Machine-learning estimates, not calculations

monoclinic HfO2 in P21/c, P on O's site next to a vacancy of O / ML-predicted HSE06 / binding energy of the complex ((P_O-Va_O)′ formed from P_O′ + Va_O^{×}, > 0 is attractive): 0.43 eV